C2/m Sr2Ru3O10(110) on Pnma GdScO3(001) by ML-r²SCAN+rVV10 with HSE06 band edges (remark: this method failed a lab check; 4f levels left out) => n-SBH 4.62 eV
Pm-3m ScPt(110) on Pca21 HfO2(110) by ML-r²SCAN+rVV10 with HSE06 band edges (remark: this method failed a lab check) => n-SBH 1.74 eV